{"formula": "Mg₂Ag₄Sn", "sg": "Immm, orthorhombic", "xc": "ML-r2SCAN", "intraband plasma frequency [eV]": 6.0}